Neural-network predictions for real and hypothetical materials (not calculations)

[ML-r2SCAN+rVV10 and r2SCAN] LaCuSnS3 [P2_1/m]: electron polaron coupling constant α = 1.73
[ML-DFT-r2SCAN] BaK2SnS4 [P3_121]: electron polaron coupling constant α = 2.23
[ML-r2SCAN+rVV10 and r2SCAN] Mg9Fe2Hg3Te12S2 [Cm]: electron polaron coupling constant α = 1.62
[ML-DFT-r2SCAN] MgGe(VO4)2 [C2/m]: electron polaron coupling constant α = 4.4
[ML-r2SCAN+rVV10 and r2SCAN] Rb3Sr3GaN4 [P63mc]: electron polaron coupling constant α = 1.17
[ML-DFT-r2SCAN] Ca3Al14O24 [Cm]: electron polaron coupling constant α = 2.70
[ML-DFT-r2SCAN] C11H21O2P [P-1]: electron polaron coupling constant α = 4.4
[ML-r2SCAN+rVV10 and r2SCAN] RbBa2NaY2Se4S2 [Cmcm]: electron polaron coupling constant α = 2.35
[ML-r2SCAN+rVV10 and r2SCAN] As2Se5 [C2/c]: electron polaron coupling constant α = 0.45
[ML-DFT-r2SCAN] ordered Rb0.5Li1.5S [C2/m]: electron polaron coupling constant α = 2.18
[ML-DFT-r2SCAN] BiYTe3 [P21/m]: electron polaron coupling constant α = 1.05
[ML-DFT-r2SCAN] CaAl2Sb2O7 [R32]: electron polaron coupling constant α = 3.14
[ML-r2SCAN+rVV10 and r2SCAN] Ca3AlSb3 [Cmce]: electron polaron coupling constant α = 0.69
[ML-DFT-r2SCAN] KAgO2 [Cmcm]: electron polaron coupling constant α = 3.21
[ML-DFT-r2SCAN] Ti(SeO3)2 [Pa-3]: electron polaron coupling constant α = 2.93
[ML-DFT-r2SCAN] Na2Ba3P2O7Cl4 [C2/m]: electron polaron coupling constant α = 4.4
[ML-r2SCAN+rVV10 and r2SCAN] BiSbSe2S [C2/m]: electron polaron coupling constant α = 0.73
[ML-DFT-r2SCAN] Ca5Nb4O15 [P-3c1]: electron polaron coupling constant α = 4.5
[ML-DFT-r2SCAN] Ca4Sb3 [Pbam]: electron polaron coupling constant α = 1.14
[ML-r2SCAN+rVV10 and r2SCAN] NaYSe2 [R-3m]: electron polaron coupling constant α = 1.71
[ML-r2SCAN+rVV10 and r2SCAN] Rb2Bi3Te3I7 [P6_3mc]: electron polaron coupling constant α = 1.78
[ML-DFT-r2SCAN] Sr3ZnTa2O9 [P-3m1]: electron polaron coupling constant α = 3.08
[ML-DFT-r2SCAN] LaIn2TaN4 [Pmn2_1]: electron polaron coupling constant α = 1.06
[ML-r2SCAN+rVV10 and r2SCAN] Bi3SbP12Se24 [P21/m]: electron polaron coupling constant α = 1.01